- Pd3Rh2Cu (P4/mmm, #123): ML-r²SCAN luminous transmittance of a 10 nm thick film 17.9 %
- Sr2CoCuN (P4/mmm, #123): ML-r²SCAN luminous transmittance of a 10 nm thick film 37.1 %
- Nb2Ga3Pt (Cmcm, #63): ML-r²SCAN luminous transmittance of a 10 nm thick film 20.9 %
- La8In7Si9Ge7 (R3m, #160): ML-r²SCAN luminous transmittance of a 10 nm thick film 20.6 %
- CaZrRu4Si4 (P4/mmm, #123): ML-r²SCAN luminous transmittance of a 10 nm thick film 30.1 %
- Y3Co2Pt (P4/mmm): ML-r²SCAN luminous transmittance of a 10 nm thick film 27.3 %
- HfV2Se6 (P-1, #2): ML-r2SCAN+rVV10 luminous transmittance of a 10 nm thick film 44.6 %
- SrLaCu10 (Pmmm, #47): ML-r²SCAN luminous transmittance of a 10 nm thick film 38.8 %
- Zr5Ga2 (Ibam, #72): ML-r²SCAN luminous transmittance of a 10 nm thick film 21.5 %
- ScMgAgSn (Pmmm, #47): ML-r²SCAN luminous transmittance of a 10 nm thick film 26.1 %
- Ca2PbAg3Bi4 (P-4m2, #115): ML-r2SCAN+rVV10 luminous transmittance of a 10 nm thick film 20.6 %
- NbCa2Ga (P4/mmm, #123): ML-r²SCAN luminous transmittance of a 10 nm thick film 33.1 %
- Ca3Ni2Al9 (Immm, #71): ML-r²SCAN luminous transmittance of a 10 nm thick film 21.6 %
- Pd2In3 (C2/m, #12): ML-r²SCAN luminous transmittance of a 10 nm thick film 23.0 %
- BaAgSi2 (Cmcm): ML-r²SCAN luminous transmittance of a 10 nm thick film 35.8 %
- La3ZnSn3 (C2/m, #12): ML-r²SCAN luminous transmittance of a 10 nm thick film 24.7 %
- Y5SnTe5 (C2/m): ML-r2SCAN+rVV10 luminous transmittance of a 10 nm thick film 49.6 %
- Lu3Nb4Al24Fe8 (I4/mmm, #139): ML-r²SCAN luminous transmittance of a 10 nm thick film 20.7 %
- Y2Pd2Zn15 (R-3m, #166): ML-r²SCAN luminous transmittance of a 10 nm thick film 28.2 %
- LaYNiIr (Amm2, #38): ML-r²SCAN luminous transmittance of a 10 nm thick film 19.8 %
- LaCuGe (I4/mmm, #139): ML-r²SCAN luminous transmittance of a 10 nm thick film 29.9 %
- AuZr4N2Se (P-6m2, #187): ML-r²SCAN luminous transmittance of a 10 nm thick film 27.6 %
- MgZn6Ga8 (Cmmm, #65): ML-r²SCAN luminous transmittance of a 10 nm thick film 9.8 %
- Sr5Ca10Zn8P4Au3 (P4/mmm, #123): ML-r²SCAN luminous transmittance of a 10 nm thick film 42.3 %
- Y5MgGa4 (P4/mmm): ML-r²SCAN luminous transmittance of a 10 nm thick film 18.0 %
- ZrRuPtSn (I-4m2): ML-r²SCAN luminous transmittance of a 10 nm thick film 16.3 %
- CaPt4Mn (F-43m, #216): ML-r²SCAN luminous transmittance of a 10 nm thick film 22.2 %
- TaZr (Cm, #8): ML-r²SCAN luminous transmittance of a 10 nm thick film 21.6 %
- ZrS5 (Cmcm, #63): ML-r2SCAN+rVV10 luminous transmittance of a 10 nm thick film 48.0 %
- La2B6C9 (P6_422, #181): ML-r²SCAN luminous transmittance of a 10 nm thick film 56.4 %
- Hf2TiIn3Co9 (P-31m, #162): ML-r²SCAN luminous transmittance of a 10 nm thick film 20.0 %
- MgAl8Cd6In8Fe (R3m, #160): ML-r²SCAN luminous transmittance of a 10 nm thick film 12.9 %